compound	symmetry	case	functional	surface energy [J/m2]
Br18 Cs6 Pb5 Tl1(210) surface	P1	-	ML-r2SCAN+rVV10	0.24
N16 Si7 Ti1 Zn8(102) surface	I-4	-	ML-r²SCAN	2.31
Hg1 P4 Si2 Zn1(001) surface	I-42m	-	ML-r²SCAN	0.83
Hf2MoO7	P21/c	(11-1) surface	ML-r2SCAN+rVV10	1.00
Ag1 Al2 Pr1(0001) surface	R-3m	-	ML-r²SCAN	1.22
As8Al9	P2/c	(11-1) surface	ML-r2SCAN+rVV10	0.73
Cd3 O4 Ti1(111) surface	Pm-3m	-	ML-r²SCAN	0.33
Ti2CaN	P63/mmc	(0001) surface	ML-r²SCAN	1.03
Fe3 Nb4 O13 Ru4 Tl1(10-11) surface	R3m	-	ML-r²SCAN	1.27
Ir3 Rh8 W1(001) surface	Pmmm	-	ML-r²SCAN	2.57
K2GeBr4Cl2	I4/mmm	(103) surface	ML-r2SCAN+rVV10	0.18
Na2MnTe2	R-3m	(0001) surface	ML-r2SCAN+rVV10	0.30
O1 S1 U1(100) surface	P4/nmm	-	ML-r²SCAN	1.02
Ba5 Cl4 Li1(321) surface	I4/m	-	ML-r²SCAN	0.31
La4O	Pm-3m	(110) surface	ML-r2SCAN+rVV10	1.03
Fe1 Zn2(114) surface	I4/mmm	-	ML-r²SCAN	1.46